Surrogate-model predictions

According to estimated r2SCAN+rVV10, a film of Nb2B3(010) on ZnCN2(110) (remark: this method failed a lab check: work of separation) has an interfacial work of separation of 1.77 J m⁻².